## V2Te3I4 (P-3m1), at 300 K
ML-r²SCAN results
isotopically pure lattice thermal conductivity: 1.8 W/(m K)

## LaMgVO5 (Pmmm), Mg-on-La antisite
ML-r2SCAN with HSE06 band edges results
remark: further charges may be stable
transition level above valence band (0/-1): 1.3 eV

## Cs2Co3S4 (Ibam), neutral S vacancy, S-rich
ML-r2SCANh results
formation energy: 3.5 eV

## NaLuP2S6 (P-1), interstitial S, in the growth that favours it most
ML-r2SCAN with HSE06 band edges results
remark: further charges may be stable
formation energy with Fermi level in mid gap: 1.0 eV

## amorphous Si92P5La3 oxide
ML-r2SCAN+rVV10 results
remark: a learned potential made the glass
density: 2.4 g/cm³

## (10-1) YHf7Ti4 surface (C2/m)
ML-r²SCAN results
work function: 3.4 eV

## Ac6Ir2YS3 (C2/m)
ML-HSE06 results
estimated band gap: 0.0 eV

## amorphous Y84C10Sr6 oxide
ML-r2SCAN+rVV10 results
remark: a learned potential made the glass
Young's modulus: 104 GPa

## ZnFe6Pd3Rh2 (P-6c2)
ML-HSE06 results
estimated band gap: 0.0 eV

## RhMg5Ga2 (Immm)
ML-r²SCAN results
bulk modulus: 60 GPa

## (100) V6Mn5Ru surface (Immm)
ML-r²SCAN results
work function: 4.5 eV

## P6/mmm AlB2(10-12) on C2/m AlNbO4(001), fit 2
ML-r2SCAN+rVV10 results
remark: this method failed a lab check
work of separation: 1.1 J/m²

## Mg5InBi4 (C2/m)
ML-r2SCAN+rVV10 results
bulk modulus: 39 GPa

## Mg3Cd3(PO4)4 (P-1)
ML-r2SCAN+U results
shear modulus: 46 GPa

## gallium nitride (F-43m), Ni substitutional on Ga
an ML model of the study of a defect (r2SCAN, against HSE06's band edges) results
remark: further charges may be stable
defect's formation energy in mid-gap, under the growth that favours it: 3.3 eV

## KYbO2 (R-3m), at 300 K
ML-r²SCAN results
isotopically pure lattice thermal conductivity: 11 W/(m K)

## (100) Mg3HfO5 surface (P21/c)
ML-r²SCAN results
ionization potential: 5.8 eV

## Li2AgBi3Se6 (C2/m)
ML-r²SCAN results
formation energy: -0.6 eV/atom

## Zr2Rh on H-terminated diamond(001)
ML-r²SCAN results
interface energy: 1.9 J/m²

## HfTi2V (Cmmm), (100) surface
an ML model of the study of adsorption in HSE06+D4 (starting from r2SCAN's structures) results
adsorption energy of N by HSE06+D4: -3.7 eV

## Rb5Ca3In2As5 (P63/mmc), (10-12) surface
ML-r2SCAN+rVV10 results
surface energy: 0.5 J/m2

## (001) NaBa24Sb6Cl29 surface (C2/m)
ML-r²SCAN results
surface energy: 0.2 J/m2

## orthorhombic La2TiO5(001) with a rhombohedral CuAlO2(01-12) overlayer
ML-r2SCAN+rVV10 with HSE06 band edges results
valence offset (film less substrate): 1.7 eV

## Y8S7 (Fm-3m)
ML-r²SCAN results
plasma frequency: 3.1 eV